Source of all values: a machine-learned model estimating the named method's output, not calculations or measurements. Some random noise has been added.

The surrogate r2SCAN prediction for the interface segregation energy of Li at an interstitial site placed at the Sn-on-Si(001) interface (remark: an idealized interface) is -0.8 eV.
According to surrogate HSE06, the pairwise binding energy for interstitial Zr and a vacancy on the As sublattice in adjacent positions in the InGaAs2 lattice (remark: all defects neutral) equals about 1.53 eV.
What does surrogate HSE06 give for the pair binding strength (energy by which the neutral pair lies below its separate neutral constituents) of SiGe, ordered as zinc blende (the real alloy is random) containing Ca on the Ge sublattice and Br on the Ge sublattice as nearest neighbours? 2.3 eV.
The entry for Cu(111) deposited over 3.9 atoms/nm² of B on TiO2(110) (rutile structure) (remark: not checked against measurements) records the surrogate r2SCAN relaxed interfacial work of separation as 1.1 J/m2.
At the surrogate HSE06 level, the pair stabilization energy (energy saved by combining two neutral defects into a neutral complex) for Re at a site normally held by Ge paired with the Bi_Si substitutional defect at nearest-neighbour distance in SiGe is 1.0 eV.
Surrogate r2SCAN relaxed separation energy per unit area for CuZn(110) deposited over B at a coverage of 0.19 ML on Zr-ended Zr2SnC(0001) (211 MAX structure) (remark: not checked against measurements): 3.5 J/m2.
[surrogate HSE06] The stepwise interstitial binding energy for interstitial Li added to a vacant site bordered by one Zn in substitutional positions in silicon (remark: all defects neutral) is about 1.3 eV.
For reference, the surrogate r2SCAN segregation energy per atom (most stable interface position minus a position inside the semiconductor) for the P-on-Si substitution at the Si(110) face beneath a layer of WB (remark: an idealized interface) is -0.9 eV.
The defect-pair binding energy for the Cu-on-B substitution and Y at a site normally held by B side by side in bulk hexagonal BN (remark: all defects neutral), according to surrogate HSE06, is 1.5 eV.
The value we adopt for the surrogate HSE06 defect-pair binding energy of Nb on a host lattice site with the Ta_i defect as its nearest neighbour in Ge (Fd-3m) (remark: all defects neutral) is 1.72 eV.
Using surrogate r2SCAN, we find that the energy of segregation (dopant at the optimal interface site minus dopant in the semiconductor) for an extra Mn atom between lattice sites at the interface between Rh2Sb and Si(110) (remark: an idealized interface) is about -1.9 eV.
Surrogate r2SCAN puts the separation energy per unit area (after relaxation, impurity kept on the side that minimizes the energy) for the Co(0001)/BaO(001) (rock salt structure) interface with 3.9e14 atoms/cm² of C (remark: not checked against measurements) at about 1.8 J/m².
For the defect-pair binding energy of one O atom in an interstitial position directly beside the Pd-on-Zr substitution in HfZrO4 (remark: all defects neutral), surrogate HSE06 yields 0.63 eV.
Within the surrogate HSE06 approximation, the binding energy (energy released when two neutral defects form a neutral pair) for a vacant Zn site paired with P on the S sublattice at nearest-neighbour distance in ZnS takes the value 0.9 eV.
Here the segregation energy (minimum dopant energy over interface sites minus its energy within the semiconductor) for Sb at a site normally held by Si located at the Si(001)/Eu boundary (remark: an idealized interface) is given by surrogate r2SCAN as about -3.9 eV.
The table lists the surrogate r2SCAN interface segregation energy (lowest-energy interface site minus semiconductor bulk site) for the Al interstitial in the interfacial region of W5Si3 (W5Si3 type)/Si(111) (remark: an idealized interface) as -2.0 eV.
The surrogate HSE06 incremental binding energy (separate cluster and interstitial minus the combined complex, all neutral) for a single Cr interstitial trapped by a single As2V defect in germanium is 2.7 eV.
We consider an overlayer of Pt3Sn(111) on V-ended aluminium diboride-type VB2(0001) with a sheet density of 3.0e14 Al atoms per cm² at the buried interface (remark: not checked against measurements), for which the surrogate r2SCAN interfacial work of separation is 4.2 J/m².
